Calculated results with some random noise added

crystal, symmetry, system, theory, binding energy with pair and constituents neutral [eV]
HfO2, Pca21, Sc_Hf substitutional defect adjacent to Ta on the Hf sublattice, approximate HSE06, 3.83